# Surrogate-model predictions (not first-principles results)

formula & symmetry & system & theory & remark & result \\
\hline
pyrochlore Ho$_2$Sn$_2$O$_7$ & - & oxygen vacancy (VO) & ML-r²SCAN with HSE06 band edges & further charges may be stable; 4f levels left out & transition level below conduction band (+1/0) 1.63 eV \\
TaB$_2$ & P6/mmm, hexagonal & - & ML-r2SCAN meta-GGA & - & vibrational free energy (50 K) 84.9 meV/atom \\
Al5Ru2Mg & I4/mcm & - & ML-r2SCAN meta-GGA & - & density 4.75 g/cm³ \\
Pr$_3$Pt$_2$S$_8$I & C2/c, monoclinic & - & ML-r2SCAN meta-GGA & - & mean phonon frequency 198 cm-1 \\